These calculated values have been blurred a little, so none is exact

compound; space group; case; theory; result
rutile SnO2; P42/mnm; Al_Sn substitutional defect in the first coordination shell of substitutional In on the Sn site; approximate HSE06; binding energy (positive if they attract) (between neutral defects) 1.03 eV
bixbyite In2O3; -; Ti on the In site paired with interstitial O; approximate HSE06; fixed-charge binding energy (q = -1) 1.38 eV